Compound	Method	Remark	Result
MgNb on a HfSiO$_4$ substrate	ML-r2SCAN meta-GGA	a learned potential made the glass	unrelaxed work of adhesion 1.37 J m⁻²
c-BN (001) with a Cr$_3$Si overlayer	ML-r2SCAN meta-GGA	-	interface energy per unit area 4.44 J m⁻²